Estimated by a model fitted to DFT

monoclinic HfO2, vacancy–Mn complex (V_{O}–Mn_{Hf})
functional: ML-predicted hybrid DFT (HSE06)
binding energy (positive if they attract) (Fermi level at mid-gap): 1.85 eV

low quartz (SiO2), Re–Ga complex (Re_{Si}–Ga_{Si})
functional: ML-estimated hybrid DFT (HSE06)
binding energy (positive if they attract) (Ga_Si(0) + Re_Si(+2) → Ga_Si–Re_Si(+2)): 1.98 eV